Estimated by a model fitted to DFT

Task: estimate the ML-estimated HSE06 result for a nearest-neighbor pair of La at a Hf site and As in place of one Hf atom in HfZrO4 in Pc (an ordered alloy).
Answer: binding energy (positive if they attract) (As_Hf(+1) + La_Hf(-1) → As_Hf–La_Hf(0)) 0.57 eV

Task: estimate the ML-HSE06 result for a pair made of the vanadium interstitial and Ti at the Ga position in monoclinic Ga2O3.
Answer: binding energy (Ti_{Ga} (q = +1) + vanadium_{i} (q = +1) -> (Ti_{Ga}-vanadium_{i}) (q = +2), isolated defects minus complex) -0.17 eV

Task: estimate the estimated HSE06 result for the first-neighbour pair formed by one Sn atom in place of a host Zr atom and a single Ge atom replacing Zr in monoclinic ZrO2 in P21/c.
Answer: Fermi-level-dependent binding energy at the conduction band's bottom -0.37 eV

Task: estimate the ML-HSE06 result for a nearest-neighbor pair of substitutional Te on the O sublattice and La on the Hf site in monoclinic HfO2.
Answer: binding energy for E_F pinned at the conduction band's bottom 0.45 eV

Q: What does ML-HSE06 give for the 1NN complex of the As-on-O substitution with an interstitial H atom in alpha-Al2O3?
A: The fixed-charge binding energy for As_O(+1) + H_i(+1) → As_O–H_i(+2) is 0.29 eV.

Q: What does surrogate HSE06 give for a complex of B replacing a Si atom and In on the Si site in 4H-SiC in P63mc?
A: The binding energy associated with B_Si(-1) + In_Si(0) → B_Si–In_Si(-1) is 0.48 eV.

Task: estimate the estimated HSE06 result for the nearest-neighbour pair of Nb at a site normally held by B and a single Li atom replacing B in bulk hexagonal BN.
Answer: complex binding energy for total charge -1 2.66 eV

Q: What does ML-HSE06 give for Ca on Si's site next to P on O's site in low quartz (SiO2)?
A: The energy lowering upon pairing, Ca_Si(-2) + P_O(0) → Ca_Si–P_O(-2) is 0.98 eV.

Q: What does surrogate HSE06 give for molybdenum at an indium site paired with tungsten on the indium site in bixbyite In2O3?
A: The neutral-state association energy is -0.29 eV.

Q: What does ML-predicted HSE06 give for a complex of an extra H atom between lattice sites and Fe at an interstitial site at nearest-neighbour separation in diamond cubic Si in Fd-3m?
A: The complex binding energy, Fe_i(+1) + H_i(-1) → Fe_i–H_i(0) is 1.53 eV.

Q: What does ML-predicted HSE06 give for one Ge atom in place of a host Ga atom adjacent to C at a site normally held by As in zinc-blende GaAs?
A: The fixed-charge binding energy for C_As(-1) + Ge_Ga(+1) → C_As–Ge_Ga(0) is 0.34 eV.

Task: estimate the ML-estimated HSE06 result for the B_Ga-Mn_i pair in hexagonal GaN.
Answer: binding energy (positive if they attract) (Fermi level at mid-gap) 1.32 eV